Surrogate-model predictions

ML-estimated r²SCAN+rVV10 run on zirconium(0001) on top of Si-terminated 312 MAX-structured titanium silicon carbide (0001) (remark: this method has passed no lab check, and failed one on pairs that react) finished: work of separation (WoS) = 4.36 J m-2
ML-estimated r²SCAN+rVV10 run on Fd-3m LiGa(100)/Fd-3m LaNi2(111) stack finished: work of interfacial separation = 2.01 J m-2
ML-estimated r²SCAN+rVV10 run on P6_3/mmc potassium bismuthide (10-10)/Pnnm ruthenium diarsenide (010) stack finished: work of interfacial separation = 0.67 J m-2
ML-estimated r²SCAN+rVV10 run on P6_3/mmc rhenium(10-10)/F-43m aluminum phosphide (100) stack (remark: this method failed a lab check: work of separation) finished: work of interfacial separation = 3.41 J m-2
ML-estimated r²SCAN+rVV10 run on Fm-3m PtIn2(111)/P6_3/mmc lanthanum(0001) stack finished: work of interfacial separation = 2.15 J m-2
ML-estimated r²SCAN+rVV10 run on P4/mmm MnGa(001)/Cmc2_1 disilicon dinitride oxide (100) stack (remark: this method failed a lab check: work of separation) finished: work of interfacial separation = 2.68 J m-2
ML-estimated r²SCAN+rVV10 run on R-3m KNdS2(0001)/R-3m antimony telluride (0001) stack finished: work of interfacial separation = 0.28 J m-2
ML-estimated r²SCAN+rVV10 run on I4/mmm Gd2BiO2(103)/P4/mmm NbIr(110) stack finished: work of interfacial separation = 2.65 J m-2